Estimated by a model fitted to DFT

Q: What does ML-predicted DFT-HSE06 give for the Sc$_{Hf}$–Si$_{Hf}$ center in orthorhombic HfO$_{2}$ in Pca2$_{1}$, no. 29 (remark: shallow levels aren't counted)?
A: The donor ionization energy (0/+1) is 5.35 eV.